orthorhombic ZrTi$_3$N$_5$ (Cmcm)
functional: ML-r²SCAN
formation energy: -1.8 eV atom⁻¹

BaCu2P2 (I4/mmm)
functional: ML-r²SCAN+rVV10
formation energy: -0.7 eV atom⁻¹